These calculated values have been blurred a little, so none is exact

approximate HSE06 gives the Si_Hf-Sr_Hf pair in polar orthorhombic HfO2 (remark: some electrons of Si_Hf–Sr_Hf(-4) may be the host's own) a binding energy for Si_Hf(-2) + Sr_Hf(-2) → Si_Hf–Sr_Hf(-4) of -0.13 eV.
approximate HSE06 gives the P-on-Si substitution as a nearest neighbour of one H atom in an interstitial position in α-quartz SiO2 a binding energy (positive if they attract) (P_Si(+1) + H_i(-1) → P_Si–H_i(0)) of 2.08 eV.
approximate HSE06 predicts that the O monovacancy next to an empty O lattice site in baddeleyite (ZrO2) has a pair binding energy (v_O(+2) + v_O(+2) → v_O–v_O(+4)) of -0.55 eV.